Properties predicted by machine learning for possibly hypothetical materials (not simulated directly)

According to ML-hybrid DFT (HSE06), substitutional Nb on the Sn site in SnMg2GeP4 (#82) (remark: further charges may be stable) has a (+1/0) charge transition level above the VBM of 0.84 eV.
At the ML-hybrid DFT (HSE06) level, Au on the Cu site in Au2CuF8 (#2) (remark: further charges may be stable) shows a (+1/0) charge transition level above the VBM of 0.75 eV.